Surrogate-model predictions for possibly hypothetical materials (not first-principles results):

ML-r2SCAN with HSE06's shift run on amorphous W46Nb28Ta21Pb5 oxide (remark: a learned potential made the glass; this method failed a lab check) finished: predicted optical band gap (Tauc) = 4.06 eV
ML-r2SCAN with hybrid band edges run on amorphous Sc0.6Ga0.4O0.91N0.39 on 4H-SiC (remark: a learned potential made the glass; this method failed a lab check) finished: conduction-band offset ΔEc (barrier for electrons) = -0.06 eV
ML-r2SCAN+rVV10 with HSE06 band edges run on lithium hydride (100)/actinium oxychloride (001) interface, fit 2 finished: valence-band offset (LiH minus AcOCl) = 2.79 eV
ML-DD-r2SCANH run on triclinic Ta₂AsS₅O₅ (P-1, #2) finished: predicted bandgap energy = 2.40 eV
ML-r²SCAN run on Nb₃Ir–In₂AsP(001) interface finished: specific interfacial energy = 0.49 J m-2
ML-r2SCAN+rVV10 run on Pb(001) on ThO2(111) (fluorite structure) (remark: this method failed a lab check) finished: work of separation (WoS) = 0.41 J m-2
ML-r2SCAN+U run on orthorhombic SrMg₁₄MnO₁₆ (Pmmm, #47) finished: bulk modulus = 154 GPa
ML-r2SCAN on a learned potential's paths run on monoclinic Ag₂SiTe₃ (Cc, #9), v(Ag) migration, ion charge: 1, path: the easiest finished: migration energy ΔEm = 0.32 eV
ML-HSE run on monoclinic MoCa₂Te₂O₁₀ (C2/c, #15) finished: predicted bandgap energy = 3.42 eV
ML-r2SCAN+rVV10 run on Y(SeH)2Br (P21/m) finished: predicted bandgap energy = 2.09 eV
ML-r2SCAN with HSE06 band edges run on rhombohedral Y₁₅Zn₄Si₁₀N₃₁ (R-3, #148), antisite Si on the N sublattice, optimal growth conditions for forming the defect (remark: further charges may be stable) finished: formation energy for EF in the middle of the band gap = 4.79 eV
ML-r2SCAN+rVV10 run on Ba₄As₂O(001) with a Pt₃Ge(112) overlayer (remark: this method failed a lab check) finished: work of interfacial separation = 1.81 J m-2
ML-r²SCAN run on orthorhombic Zr₂CoZn (Amm2, #38), (010) facet finished: ΔE_ads(CO) at the r²SCAN level = -2.54 eV
ML-r2SCAN+rVV10 with HSE06 band edges run on tetragonal Mg₂OTe (P4/nmm, #129), substitutional Cl impurity at the O site (remark: further charges may be stable) finished: E(0/+1) - E_VBM = 2.19 eV
ML-r²SCAN run on HfSc on amorphous HfO2 with 2 O/nm² between them (remark: a learned potential made the glass) finished: work of separation with slabs frozen at the interface geometry = 4.10 J m-2
ML-r²SCAN run on tetragonal ZnIr₄Ga₃ (I4/mmm, #139) finished: predicted bandgap energy = 0.00 eV
ML-r²SCAN run on AgHg2AlSe4 (I-4), (103) surface finished: surface formation energy = 0.33 J m-2
ML-r2SCAN+rVV10 with HSE06 band edges run on monolayer WSSe (Se side down) on Mo(111) (remark: this method failed a lab check) finished: n-SBH = 0.75 eV
ML-GGA-PBEsol run on MgSb4Te4 (R-3m) finished: resistivity ρ at 300 K = 90 uOhm cm
ML-HSE06 + SOC run on interface of GaAs₀.₆₈₇₅Sb₀.₃₁₂₅ with In₀.₈₁₂₅Ga₀.₁₈₇₅P, strained to GaAs (001) (remark: this method failed a lab check) finished: conduction-band offset (In₀.₈₁₂₅Ga₀.₁₈₇₅P minus GaAs₀.₆₈₇₅Sb₀.₃₁₂₅) = -0.14 eV
ML-r²SCAN run on cubic Ti₆GaC (Pm-3m, #221) finished: predicted bandgap energy = 0.00 eV
ML-HSE run on tetragonal ScThS (P4/nmm, #129) finished: predicted bandgap energy = 0.00 eV
ML-r2SCAN with HSE06's shift run on amorphous Si89Zr11 oxynitride with 82% N (remark: a learned potential made the glass; this method failed a lab check) finished: predicted optical band gap (Tauc) = 3.60 eV
ML-r²SCAN run on BaRaGe2PtAu (Pnma), (210) surface finished: work function = 2.94 eV
ML-r2SCAN+rVV10 run on ML MoSi₂N₄ on an arsenic(01-12) electrode finished: unrelaxed interfacial cleavage energy = 0.32 J m-2
ML-r²SCAN run on tetragonal NaSbSiS₄ (P4/nnc, #126) finished: ion-clamped dielectric constant = 5.67
ML-r²SCAN run on monoclinic InNbO₃ (C2/m, #12) (remark: without LO-TO splitting) finished: top zone-centre optical mode = 859 cm-1
ML-r2SCAN+rVV10 run on rhombohedral MgGaAsS (R3m, #160) finished: bulk modulus = 66 GPa
ML-r²SCAN run on monoclinic TaV₂Os₂PdW₂ (C2/m, #12) finished: predicted bandgap energy = 0.00 eV
ML-r2SCAN+U run on triclinic Nb₉(PO₄)₈ (P-1, #2) finished: conduction-band effective mass = 18.3 m₀
ML-r²SCAN run on crystalline Mo₃VC₄/amorphous silica interface (remark: a learned potential made the glass) finished: work of separation with slabs frozen at the interface geometry = 0.44 J m-2
ML-r2SCAN with HSE06 band edges run on Ca on AlGaN2(000-1) (remark: this method failed a lab check) finished: n-SBH = 2.03 eV